# Neural-network predictions for materials that may not exist (not simulated directly)

When cubic TiN (100) grown on tetragonal Cu2CdGeTe4 (001) is calculated with ML-r2SCAN+rVV10 (remark: this method failed a lab check), the work of separation is 0.83 J/m².
We ran ML-r2SCAN+rVV10 on cubic AgCl (100) grown on cubic MgS (100) (remark: this method failed a lab check) and found that its work of separation is 0.80 J/m².
We ran ML-r2SCAN+rVV10 on R-3m RbHoS2(0001) on P63/mmc Sr(0001) (remark: this method failed a lab check) and found that its work of separation is 0.12 J/m².
We ran ML-r2SCAN+rVV10 on trigonal TiS2 (0001) grown on monoclinic BiVO4 (110), fit 3 (remark: this method failed a lab check) and found that its work of separation is 0.27 J/m².
When orthorhombic AlGaN2 (010) [wurtzite (10-10)] grown on rhombohedral AlF3 (11-20) is calculated with ML-r2SCAN+rVV10 (remark: this method failed a lab check), the work of separation is 1.14 J/m².
We ran ML-r2SCAN+rVV10 on cubic YNiSb (110) grown on hexagonal WC (10-10) (remark: this method failed a lab check) and found that its work of separation is 2.99 J/m².
We ran ML-r2SCAN+rVV10 on W (111) [Im-3m] grown on tetragonal ZnIn2Te4 (001), fit 2 (remark: this method failed a lab check) and found that its work of separation is 2.54 J/m².
When cubic Mo3Ga (111) grown on tetragonal CuAu (110) is calculated with ML-r2SCAN+rVV10 (remark: this method failed a lab check), the work of separation is 3.76 J/m².
When tetragonal CuAl2 (101) grown on tetragonal Rb2HgO2 (001) is calculated with ML-r2SCAN+rVV10 (remark: this method failed a lab check), the work of separation is 0.29 J/m².
We ran ML-r2SCAN+rVV10 on I4/mmm Ca4Sb2O(001) on F-43m BP(100) (remark: this method failed a lab check) and found that its work of separation is 1.27 J/m².
We ran ML-r2SCAN+rVV10 on cubic Mo3Si (110) grown on hexagonal Zn (0001) (remark: this method failed a lab check) and found that its work of separation is 3.59 J/m².
We ran ML-r2SCAN+rVV10 on tetragonal TiAl3 (001) grown on orthorhombic Mg2PN3 (100), fit 2 (remark: this method failed a lab check) and found that its work of separation is 1.60 J/m².